Machine-learned estimates follow: all values approximate what the named method would give, and none is a calculation or measurement. Some random noise has been added.

Within estimated r2SCAN, the segregation energy per atom (most stable interface position minus a position inside the semiconductor) for one Zr atom in an interstitial position at the plane of contact between Sc3Si5 and SiGe(110) (remark: an idealized interface) comes to -2.7 eV.
As for anatase TiO2 containing the S-on-O substitution and an interstitial Zn atom as nearest neighbours, the complex binding energy (sum of the two neutral formation energies minus that of the neutral pair) with estimated HSE06 comes out at 0.16 eV.
The estimated r2SCAN+rVV10 value of the relaxed separation energy per unit area for Pd(111) in contact with tetragonal zirconia-type HfO2(101) across an interface containing 0.57 ML of O (remark: this method failed a lab check: a work of adhesion's change between two substrates) is about 0.7 J/m2.
For a complex of the Ag adatom and Pt on the Te sublattice at nearest-neighbour separation in monolayer MoTe2, the estimated HSE06 pair stabilization energy (energy saved by combining two neutral defects into a neutral complex) is 1.3 eV.
What does estimated HSE06 give for the neutral complex binding energy of polar orthorhombic HfO2 containing an extra W atom between lattice sites and the Cu_i defect as nearest neighbours? about -0.1 eV.
In this work, the interface segregation energy for the MoAl5 (relaxed from COD 1522874)/Ge(111) interface with As on a host lattice site (remark: an idealized interface) at the estimated r2SCAN level is -1.51 eV.
The estimated r2SCAN+rVV10 functional places the relaxed film-substrate work of separation for a layer of TiN(001) on a substrate of TaN(110) (rock salt structure) with H at 0.42 monolayer coverage sandwiched between them (remark: this method has passed no lab check, and failed one on pairs that react) at 0.74 J/m².
If you need the neutral-pair binding energy for substitutional vanadium paired with Li substituting for Ge at nearest-neighbour distance in Ge, estimated HSE06 gives 2.1 eV.
Checked the estimated r2SCAN work of separation for Au(001) deposited over an amount of Si equivalent to 1/3 ML on CuAl2-type W2B(101) (remark: not checked against measurements) and got 1.8 J/m².
If you need the segregation energy per dopant atom for F at an interstitial site at the interface between ZrGe (FeB type) and Si(111) (remark: an idealized interface), estimated r2SCAN gives -1.5 eV.
For the binding energy (cost of moving the two defects far apart, all species neutral) for Sr at a site normally held by Si immediately neighbouring an interstitial vanadium atom in Si, the estimated HSE06 value is 2.5 eV.
What does estimated r2SCAN give for the relaxed film-substrate work of separation of Mg(0001) bonded to ζ-Fe2N-type Mo2C(111) with 1.3e15 atoms/cm² of Al in between (remark: not checked against measurements)? 1.69 J/m².
Our estimated HSE06 estimate of the binding energy (cost of moving the two defects far apart, all species neutral) for the 1NN complex of interstitial Au with interstitial Pt in Ge is 1.6 eV.
Estimated r2SCAN puts the minimum segregation energy (interface minus semiconductor interior, at the most favourable site) for the Zr (hcp)/Si(111) interface with a substitutional N atom (remark: an idealized interface) at -2.8 eV.
The association energy (energy released on pairing, with all species neutral) that estimated HSE06 assigns to the nearest-neighbour pair of Pd substituting for Si and the B_i defect in Si is 3.7 eV.
Using estimated HSE06, we find that the association energy (energy released on pairing, with all species neutral) for the first-neighbour pair formed by one Cr atom in an interstitial position and the Pd interstitial in zinc-blende GaAs is about 1.1 eV.
For a single Na atom replacing Si adjacent to F at an interstitial site in Si, we find the estimated HSE06 defect binding energy (pair and separate parts all uncharged, positive means bound) to be 2.5 eV.
Q: What is the estimated HSE06 pairwise binding energy for a single F atom replacing Ge next to Al occupying one Ge site in SiGe, ordered as zinc blende (the real alloy is random) (remark: all defects neutral)? A: 1.3 eV.
